Machine-learning estimates for real and hypothetical materials (not first-principles results).

Within ML-r2SCAN+rVV10, the (210) surface of SbTeAt in Pnma is found to have an ionisation energy of 5.35 eV.
a (110)-oriented MgHg$_{2}$BeSe$_{4}$ surface in I$\bar{4}$2m was studied in ML-r2SCAN+rVV10, where its ionisation energy equals 6.02 eV.
The (110) surface of BaInGaS4 in P4122 was studied in ML-r2SCAN+rVV10, where its ionisation energy equals 5.40 eV.
Within ML-r2SCAN+rVV10, a (01$\bar{1}$2)-oriented RaSr$_{2}$Sb$_{2}$ surface in P$\bar{3}$m1 is found to have an ionisation energy of 3.54 eV.
The (110) surface of Lu2UO6 in Immm was studied in ML-r2SCAN, where its ionisation energy equals 6.62 eV.
Within ML-r2SCAN+U, a (10$\bar{1}$)-oriented ordered K$_{0.5}$Rb$_{0.5}$BaCuF$_{6}$ surface in P2$_{1}$/c is found to have an ionisation energy of 7.60 eV.
Within ML-r2SCAN, the (11-20) surface of SnSO3 in R3m is found to have an ionisation energy of 6.18 eV.
Within ML-r2SCAN, a (213)-oriented Sr$_{3}$Nb$_{2}$Tl$_{2}$O$_{11}$ surface in I4$_{1}$/a is found to have an ionisation energy of 5.64 eV.